a-Si21As24Sb31S24 / an ML model of a learned potential / density: 4.09 g/cm³
amorphous Ga59N38H3 at 2.383 g/cm³ / ML-r²SCAN (remark: a learned potential made the glass) / static dielectric constant: 13.1
In0.875Al0.125As/Hg0.375Cd0.625S on GaSb(001) / ML-HSE06 + SOC (remark: this method failed a lab check) / electron barrier from the first layer into the second: -0.13 eV
a-Ge4Sb4Te54Se38 / an ML model of a learned potential / density: 5.23 g/cm³
amorphous Ga17Ge9Se53S21 / ML-HSE06 (remark: a learned potential made the glass) / estimated gap without tail states: 2.10 eV
ZrW2/AlP(001) / ML-r²SCAN / interface energy: 0.46 J/m²
monoclinic cesium niobate (P21/c) / ML-r2SCAN+rVV10 / shear modulus: 18.6 GPa
monoclinic lead hafnium sulfide (Pb3HfS8) (P2) / ML-r²SCAN / shear modulus: 15.1 GPa